Properties predicted by machine learning for materials that may not exist (not calculations)

ML-r²SCAN+U run on MnKRb₂F₆ (I4/m) finished: B0 = 38.4 GPa